Estimates from a network trained on simulations for real and hypothetical materials (not simulated directly):

compound	symmetry	case	method	result
ZnFe3(Sb2O7)2	P21/c, monoclinic	at a temperature of 300 K	ML-r²SCAN+U	heat-capacity-weighted anharmonic linewidth-to-frequency ratio in percent 2.47
Bi2O2Se (101) on top of SnS2 (0001)	-	-	ML-r²SCAN+rVV10	interface dipole potential step ΔV -0.83 eV